Estimates, from a fitted model

For each compound: ML-estimated energy gap [eV]; ML-estimated Debye temperature [kelvin]; ML-estimated thermal conductivity [W/(cm K)]; ML-estimated melting point [K]
Ca6La3Zr6Ta3N23, 1.86, 480, 0.027, 2000
Cu5B4O11, 2.95, 440, 0.053, 1300
CsTa3Te2O12, 3.88, 300, 0.017, 1500
Nb2In6PdS15, 1.60, 240, 0.013, 1300
FeLa3.6Pr0.4S10Sb2, 0.90, 260, 0.009, 1400
Tl1.99Cs0.01Hg3Se4, 1.58, 110, 0.0038, 780
CaMg0.94Gd0.06SiO4, 7.24, 630, 0.030, 2000
Cs2MgSn3S8, 2.61, 190, 0.0077, 1000
Ti0.9Al0.1O2, 3.27, 690, 0.044, 1900
MnGe2S4, 1.85, 250, 0.025, 960
Ge3Se2S2, 1.85, 190, 0.014, 730
K0.98Rb0.02Sb, 0.88, 160, 0.009, 850
Ba2AsSbS5, 1.95, 220, 0.0071, 1100
K2GeIn4O9, 3.33, 360, 0.028, 1600
CrPS2.4O1.6, 1.93, 330, 0.048, 1100
Li3ErBr6, 5.57, 180, 0.0065, 840
Cs2ZnS2, 4.03, 160, 0.008, 1100
LiNb0.09Ta0.91O3 (R3c), 4.35, 500, 0.043, 1700
Ba1.724H2.447Cl0.5Br0.5, 3.25, 230, 0.017, 1100
LiNb0.24Ta2.76Bi4O12, 3.49, 310, 0.012, 1400
K5.4Rb3.6Bi13S24, 1.30, 200, 0.0070, 1100
CsCu3S0.8O1.2, 1.92, 180, 0.009, 1000
Si0.93Ge0.07, 1.03, 580, 0.40, 1500
KCuSeF, 1.41, 220, 0.036, 800